# Machine-learning estimates for possibly hypothetical materials

According to ML-r²SCAN, one rhodium and one zinc atom with their lattice sites swapped in Zn<sub>4</sub>InRhO<sub>7</sub> (space group P6<sub>3</sub>/mmc) (charge: 0) has a formation energy of a close antisite pair of 0.8 eV.
According to ML-r²SCAN with HSE06 band edges, Se vacancy in ZnGa2Se4 (space group Fddd) (in the growth that favours it most) (remark: further charges may be stable) has a formation energy (E<sub>F</sub> = E<sub>g</sub>/2) of 2.0 eV.
According to ML-r²SCAN, amorphous Zn69La25Sb6 oxide (remark: a learned potential made the glass) has a static dielectric constant of 17.
According to ML-r²SCAN+rVV10, a P6<sub>3</sub>/mmc MoSe<sub>2</sub>(0001)/P3<sub>1</sub>21 Te(10-10) stack (remark: this method failed a lab check) has an interface separation energy of 0.3 J m⁻².
According to ML-r²SCAN, Ca<sub>3</sub>Zn<sub>2</sub>Cu<sub>11</sub>NiPd<sub>2</sub> (space group P2/m) has a plasma energy ħω_p of 4.6 eV.
At the ML-r²SCAN+rVV10 level, Cd(0001) on CuAl2-structured Mo<sub>2</sub>B(101) (remark: this method failed a lab check) shows a work of interfacial separation per unit area of 2.5 J m⁻².
According to ML-GGA-PBEsol, HfTaC (space group P6<sub>3</sub>/mmc) has a rigidity modulus of 107 GPa.
At the ML-r²SCAN+rVV10 level, Li2Ag2TeMoO8 (space group C2) shows a predicted energy gap of 1.8 eV.
According to ML-r²SCAN with hybrid band edges, amorphous Ca0.8Si0.2O1.2 on GaN (remark: a learned potential made the glass; this method failed a lab check) has a conduction band offset (CBO, the insulator relative to the semiconductor) of 1.7 eV.
At the ML-HSE level, NaBi<sub>2</sub>SbO<sub>6</sub> (space group P2<sub>1</sub>/c) shows a total (electronic + ionic) dielectric constant of 34.
At the ML-r²SCAN level, a-Hf<sub>0.5</sub>Y<sub>0.5</sub>O<sub>0.7</sub>N<sub>0.7</sub> (remark: a learned potential made the glass) shows a static dielectric constant of 22.
At the ML-HSE06 + spin-orbit coupling level, the junction between In<sub>0.5</sub>Al<sub>0.5</sub>As<sub>0.9375</sub>Sb<sub>0.0625</sub> and Ga<sub>0.8125</sub>In<sub>0.1875</sub>Sb, (110) orientation, at the in-plane lattice constant of InAs<sub>0.0625</sub>P<sub>0.9375</sub> (remark: this method failed a lab check) shows a barrier height for electrons going from the first layer to the second layer of 0.1 eV.
At the ML-HSE06 + spin-orbit coupling level, the junction between GaSb and GaSb<sub>0.625</sub>As<sub>0.375</sub>, (001) orientation, at the in-plane lattice constant of InP (remark: this method failed a lab check) shows a barrier height for holes going from the first layer to the second layer of 0.3 eV.
At the ML-r²SCAN+rVV10 with HSE06 band edges level, Fm-3m BaS(100)/Fm-3m SrO(100), lattice match 2 shows a barrier height for holes going from the film to the substrate of 0.4 eV.
At the ML-HSE06 + spin-orbit coupling level, the junction between Al<sub>0.0625</sub>In<sub>0.9375</sub>As and In<sub>0.125</sub>Al<sub>0.1875</sub>Ga<sub>0.6875</sub>Sb, (001) orientation, at the in-plane lattice constant of InP (remark: this method failed a lab check) shows a barrier height for holes going from the first layer to the second layer of -0.7 eV.
At the ML-r²SCAN level, CuAg2Hg2PtAu6 (space group I-4m2) shows a rigidity modulus of 23 GPa.